monolayer WSSe (S side down) on Cu(110) | ML-r²SCAN+rVV10 with HSE06 band edges (remark: this method failed a lab check) | n-type Schottky barrier 0.42 eV
ML HfSe2 supported on HfSiS | ML-r²SCAN+rVV10 with HSE06 band edges (remark: this method failed a lab check) | n-type Schottky barrier 0.25 eV
ML α-In2Se3 (tetrahedral In down) supported on WSi2(110) | ML-r²SCAN+rVV10 with HSE06 band edges (remark: this method failed a lab check) | n-type Schottky barrier 0.15 eV
monolayer SnS2 on HfN(100) | ML-r²SCAN+rVV10 with HSE06 band edges (remark: this method failed a lab check) | n-type Schottky barrier 0.20 eV